Approximate values from a learned model.

Within ML-r2SCAN+rVV10 with HSE06 band edges, Cr(110) on Li2SiO3(100) (lithium metasilicate structure) is found to have a Schottky barrier height for electrons of 2.49 eV.